Estimates, from a fitted model

# ML-estimated thermal conductivity [W/m·K]; ML-estimated bulk modulus [GPa]; ML-estimated formation enthalpy [eV per atom]
Ca1 S3 Sr2 is 5.9 57 -2.47
CuCr$_{1.48}$Sn$_{0.52}$S$_4$ is 1.5 85 -0.73
Hf1 Li2 O6 Se1 is 3.3 119 -2.23
Co1 Fe1 O2 is 7.6 164 -1.40
As2 Ca1 Cu2 is 15 74 -0.58
Ti$_{0.798}$Zr$_{0.2626}$K$_{0.0054}$Al$_{0.934}$ is 23 106 -0.43
NaLuW2O8 is 2.8 117 -2.66
Bi1 Cs1 Zn1 is 1.4 22.0 -0.37